Estimated by a model fitted to DFT

When Mo(110) bonded to TiAl-terminated Ti3AlC(001) is calculated with ML-predicted r2SCAN+rVV10 (remark: this method has passed no lab check, and failed one on pairs that react), the work of separation is 3.86 J/m². When orthorhombic Ga(111) on a hexagonal Ti2AlC(0001) substrate is calculated with ML-predicted r2SCAN+rVV10, the work of separation is 3.79 J/m².